Surrogate-model predictions for possibly hypothetical materials.

[ML-DD-RSH-CAM] RuAsSe in P21, O on As's site (remark: further charges may be stable): (+/0) CTL above the VBM = 0.4 eV
[ML-r2SCAN with HSE06 band edges] Mg₄GeSiO₈ in F4̄3m, H at an interstitial site (remark: further charges may be stable): (+/0) CTL above the VBM = 4.6 eV
[ML-r2SCAN with HSE06 band edges] calcium cyanamide (CaCN₂) in R3̄m, substitutional Mn on the Ca site (remark: further charges may be stable): (+/0) CTL above the VBM = 1.1 eV
[ML-hybrid DFT (HSE06)] ordered MgTe₀.₅Se₀.₅ in Cm, Te on the Mg site (remark: further charges may be stable): (+/0) CTL above the VBM = 0.9 eV
[ML-r2SCAN+rVV10 with HSE06 band edges] AgIn3P2Se2 in P-4m2, interstitial H (remark: further charges may be stable): (+/0) CTL above the VBM = 0.9 eV
[ML-hybrid DFT (HSE06)] BeZnSe₂ in I4̄2d, Zn on the Se site (remark: further charges may be stable): (+/0) CTL above the VBM = 1.9 eV
[ML-r2SCAN with HSE06 band edges] Au₃InN₄ in Pmn2₁, substitutional Fe on the In site (remark: further charges may be stable): (+/0) CTL above the VBM = 0.4 eV
[ML-r2SCAN+rVV10 with HSE06 band edges] Sn₂CdBeAs₄ in I4̄, substitutional In on the Cd site (remark: further charges may be stable): (+/0) CTL above the VBM = 0.8 eV
[ML-r2SCAN with HSE06 band edges] Ca₂Si₂AsP₃ in C2, As monovacancy (remark: further charges may be stable): (+/0) CTL above the VBM = 0.9 eV
[ML-r2SCAN with HSE06 band edges] calcium silicon nitride (CaSiN₂) in Cmce, interstitial Si (remark: further charges may be stable): (+/0) CTL above the VBM = 2.6 eV
[ML-r2SCAN+rVV10 with HSE06 band edges] Mg3VTe4 in P-43m, Te vacancy (remark: further charges may be stable): (+/0) CTL above the VBM = 1.0 eV
[ML-r2SCAN with HSE06 band edges] Ge₂CN₄ in Aea2, substitutional S on the N site (remark: further charges may be stable): (+/0) CTL above the VBM = 2.6 eV